crystal & space group & method & conduction-band effective mass [m_e] \\
\hline
C$_{7}$H$_{10}$N$_{6}$O$_{8}$ & C2/c & ML-r2SCAN+rVV10 & 7 \\
ZrBa$_{2}$F$_{8}$ & Pnma & ML-r²SCAN & 18 \\
NiAg$_{4}$Si$_{2}$O$_{7}$ & P$\bar{1}$ & ML-r²SCAN & 0.5 \\
In$_{2}$GeSe & I$\bar{4}$2d & ML-r2SCAN+rVV10 & 0.05 \\
ScKOF$_{2}$ & Cm & ML-r²SCAN & 2.7 \\
MgAu2HF11 & P21/c & ML-r2SCAN+rVV10 & 7 \\
Rb2Y2HfS6 & C2/m & ML-r2SCAN+rVV10 & 0.7 \\
H$_{23}$C$_{24}$N$_{3}$Cl$_{2}$O$_{6}$ & P$\bar{1}$ & ML-HSE06 with spin-orbit coupling where it matters, over all directions & 10 \\
MnMgBaS$_{3}$ & Cmcm & ML-r²SCAN & 0.7 \\
HgMg$_{2}$Li$_{6}$Br$_{12}$ & I4/mmm & ML-r2SCAN+rVV10 & 0.5 \\
AsAuSeS$_{3}$ & R$\bar{3}$ & ML-r2SCAN+rVV10 & 0.8 \\
GaGeS3 & C2/m & ML-r2SCAN+rVV10 & 0.5 \\
CdSr$_{8}$P$_{6}$ & R$\bar{3}$ & ML-r2SCAN+rVV10 & 0.4 \\
TiGe2F8 & C2/m & ML-r2SCAN+rVV10 & 16 \\
ZrLiKS$_{3}$ & P2$_{1}$/m & ML-r²SCAN & 1.1 \\
Fr3Zn2Si2PoAu & Cm & ML-r2SCAN+rVV10 & 0.4 \\
Al$_{6}$Ho$_{4}$S$_{13}$ & Cm & ML-r²SCAN & 1.2 \\
Ga$_{2}$FeS$_{5}$ & P2/c & ML-r2SCAN+rVV10 & 3 \\
TaYSr$_{2}$O$_{6}$ & C2/m & ML-r²SCAN & 0.8 \\
CaAsS3 & C2/m & ML-r2SCAN+rVV10 & 0.9 \\
V$_{3}$Sn$_{5}$O$_{12}$F & P6$_{3}$/m & ML-r2SCAN+rVV10, without spin-orbit coupling, over all directions & 7 \\
Mn(NI2)2F2 & C2/m & ML-r2SCAN+rVV10 & 1.1 \\
hydrohalite (NaCl·2H$_{2}$O) & - & ML-r2SCAN+rVV10 & 0.5 \\
ordered K$_{0.75}$Li$_{0.25}$Ge & Pnma & ML-r²SCAN & 0.7 \\
Mg$_{4}$GeSiO$_{8}$ & P1 & ML-r²SCAN & 0.4 \\
SnZrO$_{3}$ & Pnma & ML-r2SCAN+rVV10 & 0.7 \\
BiPbTlCl$_{6}$ & P$\bar{3}$1c & ML-r2SCAN+rVV10 & 0.9 \\
Mn$_{2}$CaCl$_{6}$ & C2/m & ML-r2SCAN+U & 2.3 \\
AgMn2InSe4 & P4mm & ML-r2SCAN+rVV10 & 0.26 \\
Sn$_{2}$ZnY$_{6}$S$_{14}$ & P3 & ML-r²SCAN & 1.2 \\
BeBaTe$_{2}$ & Pna2$_{1}$ & ML-r2SCAN+rVV10, without spin-orbit coupling, over all directions & 0.6 \\
Ag$_{2}$TlAsS$_{4}$ & C2 & ML-r²SCAN & 0.6 \\